Approximate values from a learned model for materials that may not exist (not calculations)

Formula & Method & Remark & V$_{th}$ shift [V] \\
\hline
amorphous SiO$_{2}$/HfO$_{2}$ with a mixed-oxide dipole layer (50% Ge, 50% Mo) & ML-r2SCAN & a learned potential made the glass; this method failed a lab check; the HfO2 is largely crystalline & -0.189 \\
SiO$_{2}$/HfO$_{2}$ (amorphous, dipole layer: Ce oxide) & ML-r2SCAN & a learned potential made the glass; this method failed a lab check; the HfO2 is largely crystalline & -0.486 \\
amorphous SiO$_{2}$/HfO$_{2}$ with a mixed-oxide dipole layer (50% Sc, 50% Yb) & ML-r2SCAN & a learned potential made the glass; this method failed a lab check; the HfO2 is largely crystalline & -0.179 \\
amorphous SiO2/HfO2 with an oxide layer of 75% Ti and 25% Al & ML-r2SCAN & a learned potential made the glass; this method failed a lab check; the HfO2 is largely crystalline & 0.006 \\
amorphous SiO$_{2}$/HfO$_{2}$ with a mixed-oxide dipole layer (75% Sc, 25% Sr) & ML-r2SCAN & a learned potential made the glass; this method failed a lab check; the HfO2 is largely crystalline & -0.453 \\
amorphous SiO$_{2}$/HfO$_{2}$ with a mixed-oxide dipole layer (50% Lu, 50% Tm) & ML-r2SCAN & a learned potential made the glass; this method failed a lab check; the HfO2 is largely crystalline & -0.239 \\
amorphous SiO$_{2}$/HfO$_{2}$ with a mixed-oxide dipole layer (75% Ce, 25% Ge) & ML-r2SCAN & a learned potential made the glass; this method failed a lab check; the HfO2 is largely crystalline & -0.467 \\
amorphous SiO$_{2}$/HfO$_{2}$ with a mixed-oxide dipole layer (50% P, 50% Y) & ML-r2SCAN & a learned potential made the glass; this method failed a lab check; the HfO2 is largely crystalline & -0.332 \\
amorphous SiO$_{2}$/HfO$_{2}$ with a mixed-oxide dipole layer (75% Ba, 25% Ga) & ML-r2SCAN & a learned potential made the glass; this method failed a lab check; the HfO2 is largely crystalline & -1.064 \\
amorphous SiO$_{2}$/HfO$_{2}$ with a mixed-oxide dipole layer (75% Ga, 25% Pm) & ML-r2SCAN & a learned potential made the glass; this method failed a lab check; the HfO2 is largely crystalline & -0.101 \\
amorphous SiO2/HfO2 with an oxide layer of 75% Lu and 25% Al & ML-r2SCAN & a learned potential made the glass; this method failed a lab check; the HfO2 is largely crystalline & -0.175 \\
amorphous SiO$_{2}$/HfO$_{2}$ with a mixed-oxide dipole layer (50% Nb, 50% Zr) & ML-r2SCAN & a learned potential made the glass; this method failed a lab check; the HfO2 is largely crystalline & -0.114 \\